Surrogate-model predictions

{"compound": "diamond cubic elemental silicon", "system": "O interstitial next to the O interstitial", "method": "ML-HSE06", "E_b (neutral defects, > 0 is attractive) [eV]": 0.64}
{"compound": "cubic boron monoarsenide", "space_group": "F-43m", "system": "As-on-B antisite next to a missing B atom", "method": "estimated HSE06", "E_b ((As(B)-V(B))• formed from As(B)•• + V(B)′, > 0 is attractive) [eV]": 1.64}
{"compound": "CuAu-type InGaAs2", "system": "La dopant on a Ga site next to a Si dopant on an In site, alloy in an ordered configuration", "method": "ML-predicted HSE06", "E_b ((La(Ga)-Si(In))• formed from La(Ga)× + Si(In)•, > 0 is attractive) [eV]": 0.23}
{"compound": "HfO2", "space_group": "Pca21", "system": "Li on Hf's site next to Sr on Hf's site", "method": "estimated HSE06", "E_b ((Li(Hf)-Sr(Hf))′′′′′ formed from Li(Hf)′′′ + Sr(Hf)′′, > 0 is attractive) [eV]": -0.65}
{"compound": "alpha-Al2O3", "space_group": "R-3c", "system": "Fe on Al's site next to interstitial N", "method": "surrogate HSE06", "E_b ((Fe(Al)-N(i))′′ formed from Fe(Al)′ + N(i)′, > 0 is attractive) [eV]": 0.07}
{"compound": "monoclinic zirconium(IV) oxide", "space_group": "P21/c", "system": "Sn dopant on a Zr site next to the H interstitial", "method": "ML-HSE06", "E_b ((Sn(Zr)-H(i))• formed from Sn(Zr)× + H(i)•, > 0 is attractive) [eV]": 0.15}
{"compound": "sinoite (disilicon dinitride oxide)", "system": "C dopant on a N site next to a Ti dopant on a Si site", "method": "ML-estimated HSE06", "E_b ((C(N)-Ti(Si))• formed from C(N)• + Ti(Si)×, > 0 is attractive) [eV]": -0.07}
{"compound": "rhombohedral lanthanum aluminium oxide", "system": "Ba dopant on a La site next to a Ca dopant on an Al site", "method": "estimated HSE06", "E_b ((Ba(La)-Ca(Al))× formed from Ba(La)′ + Ca(Al)•, > 0 is attractive) [eV]": 0.41}
{"compound": "wurtzite AlN", "space_group": "P63mc", "system": "C on N's site next to interstitial Co", "method": "surrogate HSE06", "E_b ((C(N)-Co(i))× formed from C(N)′ + Co(i)•, > 0 is attractive) [eV]": 1.2}
{"compound": "β-Ga2O3", "space_group": "C2/m", "system": "W on Ga's site next to Zr on Ga's site", "method": "ML-HSE06", "E_b ((W(Ga)-Zr(Ga))•• formed from W(Ga)• + Zr(Ga)•, > 0 is attractive) [eV]": -0.3}
{"compound": "α-SnO", "space_group": "P4/nmm", "system": "K on Sn's site next to Nb on Sn's site", "method": "ML-predicted HSE06", "E_b ((K(Sn)-Nb(Sn))× formed from K(Sn)′ + Nb(Sn)•, > 0 is attractive) [eV]": 0.29}
{"compound": "α-calcium difluoride", "system": "Na dopant on a Ca site next to a Ta dopant on a Ca site", "method": "ML-estimated HSE06", "E_b (neutral defects, > 0 is attractive) [eV]": 7.24}
{"compound": "4H-SiC", "space_group": "P63mc", "system": "S on C's site next to interstitial Cu", "method": "ML-estimated HSE06", "E_b ((S(C)-Cu(i))× formed from S(C)• + Cu(i)′, > 0 is attractive) [eV]": 1.17}
{"compound": "bixbyite In2O3", "space_group": "Ia-3", "system": "C on O's site next to interstitial Fe", "method": "ML-predicted HSE06", "E_b (Fermi level at the host's own trapped hole's level, > 0 is attractive) [eV]": -3.65}
{"compound": "h-boron nitride", "system": "Hf dopant on a B site next to a Lu dopant on a B site", "method": "estimated HSE06", "E_b ((Hf(B)-Lu(B))•• formed from Hf(B)• + Lu(B)•, > 0 is attractive) [eV]": 0.29}
{"compound": "hexagonal lanthanum sesquioxide", "space_group": "P-3m1", "system": "As dopant on a La site next to the H interstitial", "method": "ML-predicted HSE06", "E_b ((As(La)-H(i))••• formed from As(La)•• + H(i)•, > 0 is attractive) [eV]": 0.49}
{"compound": "sphalerite zinc monoselenide", "system": "In dopant on a Zn site next to the O interstitial", "method": "ML-predicted HSE06", "E_b (n-type limit, E_F = E_c, > 0 is attractive) [eV]": 0.07}
{"compound": "hafnium zirconate", "space_group": "Pc", "system": "Ag dopant on a Zr site next to a N dopant on an O site, alloy in an ordered configuration", "method": "ML-predicted HSE06", "E_b (neutral defects, > 0 is attractive) [eV]": 3.84}
{"compound": "2H-moly disulfide", "space_group": "P63/mmc", "system": "Ta dopant on a Mo site next to the F interstitial", "method": "ML-HSE06", "E_b ((Ta(Mo)-F(i))′′ formed from Ta(Mo)′ + F(i)′, > 0 is attractive) [eV]": -0.32}
{"compound": "alpha-gallium mononitride", "system": "Br dopant on a N site next to a native N interstitial", "method": "ML-estimated HSE06", "E_b ((Br(N)-N(i))•• formed from Br(N)•• + N(i)×, > 0 is attractive) [eV]": -0.77}
{"compound": "bromellite (beryllium monoxide)", "system": "Ge dopant on a Be site next to a N dopant on an O site", "method": "ML-predicted HSE06", "E_b ((Ge(Be)-N(O))′′′ formed from Ge(Be)′′ + N(O)′, > 0 is attractive) [eV]": -0.54}
{"compound": "zircon-type ZrSiO4", "system": "Ag dopant on a Si site next to the F interstitial", "method": "ML-estimated HSE06", "E_b (neutral defects, > 0 is attractive) [eV]": 1.43}
{"compound": "β-trisilicon tetranitride", "space_group": "P63/m", "system": "Mn dopant on a Si site next to a missing Si atom", "method": "estimated HSE06", "E_b ((Mn(Si)-V(Si))′′′ formed from Mn(Si)′ + V(Si)′′, > 0 is attractive) [eV]": 0.53}
{"compound": "α-quartz silicon(IV) oxide", "space_group": "P3221", "system": "Na interstitial next to a native O interstitial", "method": "ML-HSE06", "E_b ((Na(i)-O(i))• formed from Na(i)• + O(i)×, > 0 is attractive) [eV]": 0.22}